Provenance: each value below was estimated by a machine-learned model emulating the named method, and none was calculated or measured. Some random noise has been added.

For S occupying one Si site at the interface of Si(110) with an overlayer of La (remark: an idealized interface), the interface segregation energy expected from ML-predicted r2SCAN is -4.7 eV.
Next is interstitial H at the Zr5Ge3/Si(111) interface (remark: an idealized interface), where ML-predicted r2SCAN puts the interface segregation energy at about -1.2 eV.
We report the ML-predicted HSE06 binding energy (separated minus paired, all defects neutral) for the nearest-neighbour configuration of P occupying one S site and a single O atom replacing S in bulk 2H-MoS2 as -0.2 eV.
We report the ML-predicted HSE06 neutral binding energy (referenced to the two isolated neutral defects, positive if pairing is favoured) for the nearest-neighbour pair of Al on the Ge sublattice and substitutional Ni in germanium as 0.4 eV.
In the ML-predicted HSE06 description of Ta on the In sublattice paired with B at a site normally held by Ga at nearest-neighbour distance in InGaZnO4, the pair dissociation energy (energy needed to split the neutral pair into isolated neutral defects) is 0.7 eV.
